{"formula": "orthorhombic CaSb3S3Br5", "sg": "Cmc2_1, orthorhombic", "case": "(221) facet, from the bulk band edges", "xc": "ML-r²SCAN+rVV10", "ionization potential (IP) [eV]": 6.26}
{"formula": "SrCu2O3", "sg": "I41/amd", "case": "neutral O vacancy, O-rich", "xc": "ML-DFT-r2SCAN", "E_form [eV]": 2.64}
{"formula": "tetragonal Sr2TeF2", "sg": "I4/mmm, tetragonal", "xc": "ML-r²SCAN+rVV10", "predicted band-gap energy [eV]": 2.71}
{"formula": "tetragonal ScIr5Si", "sg": "P4/mmm, tetragonal", "xc": "ML-DFT-PBEsol", "incompressibility [GPa]": 271}
{"formula": "trigonal TiNbZn26", "sg": "P3m1, trigonal", "xc": "ML-DFT-r2SCAN", "incompressibility [GPa]": 99}
{"formula": "orthorhombic Ga2Te2Se", "sg": "Imm2, orthorhombic", "xc": "ML-r²SCAN+rVV10, quasi-harmonic to first order", "direction-averaged linear expansion coefficient α_L(300 K) computed with the r2SCAN functional [ppm/K]": 9.8}
{"formula": "triclinic TlPbTa2O5F3", "sg": "P-1, triclinic", "case": "F on the Tl site, optimal growth conditions for forming the defect", "xc": "ML-r²SCAN with HSE06 band edges", "remark": "further charges may be stable", "formation energy ΔE_f with the Fermi level at the center of the bandgap [eV]": 0.57}
{"formula": "nickel(111)/monolayer tin monosulfide contact", "xc": "ML-r²SCAN+rVV10 with HSE06 band edges", "remark": "this method failed a lab check", "φ_Bn [eV]": 0.77}
{"formula": "NaAgCdBr4", "sg": "Imma", "xc": "ML-DFT-HSE06", "predicted band-gap energy [eV]": 3.21}
{"formula": "tetragonal dibarium stannate (Ba2SnO4)", "sg": "P4_2/ncm, tetragonal", "xc": "ML-DFT-HSE06", "optical dielectric constant": 3.80}
{"formula": "amorphous Si67H18O15 at 2.380 g/cm³", "xc": "ML-r²SCAN+rVV10", "remark": "a learned potential made the glass", "elastic modulus (E) [GPa]": 102}
{"formula": "KRbBi2O4", "sg": "Ibam", "xc": "ML-DFT-r2SCAN", "low-frequency dielectric constant": 10.3}
{"formula": "titanium ditelluride/monolayer lead iodide contact", "xc": "ML-r²SCAN+rVV10 with HSE06 band edges", "remark": "this method failed a lab check", "φ_Bn [eV]": 0.78}
{"formula": "cubic Na2NpSbO6", "sg": "Fm-3m, cubic", "case": "neutral O-site vacancy, O-rich regime", "xc": "ML-DFT-r2SCAN", "E_form [eV]": 3.51}
{"formula": "KNa2PS4", "sg": "P-421c", "xc": "ML-r²SCAN+rVV10", "α_V/3 at room temperature [ppm/K]": 29.4}
{"formula": "LiYZrON2", "sg": "C2", "case": "(110) surface, from the bulk band edges", "xc": "ML-DFT-HSE06", "ionization potential (IP) [eV]": 4.49}
{"formula": "amorphous Si66H28B6 at 2.603 g/cm³", "xc": "ML-DFT-r2SCAN", "remark": "a learned potential made the glass", "low-frequency dielectric constant": 17.3}
{"formula": "RbHoS2(10-14) on top of beryllium telluride (110), lattice match 2", "xc": "ML-r²SCAN+rVV10", "remark": "this method failed a lab check", "interfacial work of separation [J m⁻²]": 0.39}
{"formula": "monoclinic MnSn3S6", "sg": "P2_1/m, monoclinic", "xc": "ML-DFT-r2SCAN", "m_e* [m₀]": 0.62}
{"formula": "triclinic K2LiAlF6", "sg": "P-1, triclinic", "xc": "ML-DFT-r2SCAN", "low-frequency dielectric constant": 6.8}
{"formula": "monoclinic ZnBe2Se3", "sg": "Cc, monoclinic", "case": "Li atom occupying a Zn lattice site", "xc": "ML-r²SCAN with HSE06 band edges", "remark": "further charges may be stable", "(0/1−) acceptor level above the valence band [eV]": 0.21}
{"formula": "monoclinic Mg5CdO6", "sg": "C2/m, monoclinic", "case": "(10-1) facet, from the bulk band edges", "xc": "ML-DFT-HSE06", "ionization potential (IP) [eV]": 5.53}
{"formula": "Cs2Te2", "sg": "Pbam", "xc": "ML-DFT-r2SCAN", "ε_elec from r2SCAN": 5.06}
{"formula": "triclinic Bi6ZnO4(AsO4)4", "sg": "P1, triclinic", "case": "(20-1) facet", "xc": "ML-DFT-r2SCAN", "E_surf [J m⁻²]": 0.58}
{"formula": "tetrairon nitride (111) on top of boron phosphide (110)", "xc": "ML-r²SCAN+rVV10", "remark": "this method failed a lab check", "interfacial work of separation [J m⁻²]": 3.45}
{"formula": "a-SiO2 with a W3Mn overlayer", "xc": "ML-DFT-r2SCAN", "remark": "a learned potential made the glass; this method failed a lab check", "effective metal work function [eV]": 4.20}
{"formula": "amorphous Zn47Si23Sn15Sb15 oxide", "xc": "ML-r²SCAN+rVV10", "remark": "a learned potential made the glass", "density [g cm⁻³]": 5.08}
{"formula": "Nb(110) on ScPO4(100) (zircon structure)", "xc": "ML-r²SCAN+rVV10", "remark": "this method failed a lab check", "interfacial work of separation [J m⁻²]": 1.16}
{"formula": "S2TeB2", "sg": "Pnnm", "case": "(110) surface", "xc": "ML-BEEF-vdW, on RPBE's structures", "adsorption energy ΔE_H calculated with the BEEF-vdW functional [eV]": 0.60}
{"formula": "amorphous Co60Fe13P15Hf12", "xc": "ML-DFT-r2SCAN", "remark": "a learned potential made the glass; the modulus is about 15% above a fully relaxed glass's", "elastic modulus (E) [GPa]": 157}
{"formula": "gallium antimonide/In0.5625Ga0.4375As0.125Sb0.875 heterostructure, strained to In0.75Al0.25As (001)", "xc": "ML-HSE06 + SOC", "remark": "this method failed a lab check", "conduction band offset ΔE_c (positive if lower in GaSb) [eV]": -0.34}
{"formula": "monoclinic Ba9SnO10", "sg": "P2_1, monoclinic", "case": "O interstitial, optimal growth conditions for forming the defect", "xc": "ML-r²SCAN with HSE06 band edges", "remark": "further charges may be stable", "formation energy ΔE_f with the Fermi level at the center of the bandgap [eV]": 0.01}